Within ML-r2SCAN, Sr2LiCuF10 [P-1, no. 2] is found to have a mean-field estimate of the ordering temperature of 11 K.
Within ML-r2SCAN, SmVB2O6 [P21/c, no. 14] is found to have a Pugh's ratio B/G of 2.5.
MnNbO4 [P-1, no. 2] was studied in ML-r2SCAN+U shifted to the HSE06 gap, where its direct optical absorption coefficient α at λ = 589 nm equals 0 per μm.
Within ML-r2SCAN and HSE06, GdGaSiO5 [P21/c, no. 14] is found to have a highest infrared-active longitudinal optical mode frequency of 1049 cm-1.
Within ML-r2SCAN, IrPtSc4Ge2 [P-6m2, no. 187] is found to have a worst-axis ρ0λ of 49 ×10⁻¹⁶ Ω m².
Within ML-r2SCAN+rVV10, Mg2IrAl [R3m, no. 160] is found to have an elastic anisotropy index Aᵁ of 1.3.
Ca4GaNi4Sb3Pd2 [Pmmm, no. 47] was studied in ML-r2SCAN, where its elastic constant C66 equals 37 GPa.
Y3In4Cu4Rh [Cm, no. 8] was studied in ML-r2SCAN, where its 450 nm reflectance equals 48 %.
Within ML-r2SCAN, K2AuPO4 [P21/m] is found to have an estimated band gap including spin-orbit coupling of 2.1 eV.
Within ML-r2SCAN+U, CrHP2O7·7H2O [P-1] is found to have an estimated Eg^dir of 4.1 eV.
Within ML-r2SCAN+rVV10, SrY2Te4 [P2/m] is found to have a mean atomic volume of 36 Å3/atom.
Within ML-r2SCAN, ErFe5In7 [Imm2, no. 44] (remark: 4f moments left out) is found to have an energy of the lowest non-ferromagnetic order relative to the ferromagnetic state of 9 meV per magnetic atom.
Ba2IrZn [P63/mmc, no. 194] was studied in ML-r2SCAN+rVV10, where its mean atomic volume equals 36 Å3/atom.
K2H2SeS2Br3Cl [Cmc21, no. 36] was studied in ML-r2SCAN, where its elastic constant C33 equals 24 GPa.
ScVIr3W [P63mc, no. 186] was studied in ML-r2SCAN, where its 650 nm reflectance equals 58 %.
TiZnCo2Te6 [P4mm, no. 99] was studied in ML-r2SCAN, where its net magnetization equals 0.02 T.